Output of a DFT surrogate for possibly hypothetical materials:

formula; symmetry; theory; result
tetragonal Be3ZnO4; P4/mmm; ML-DFT-r2SCAN; birefringence 0.026
orthorhombic SnF4; Cmce; ML-r2SCAN+rVV10 shifted to the HSE06 gap; birefringence value (Δn) at λ = 589 nm 0.046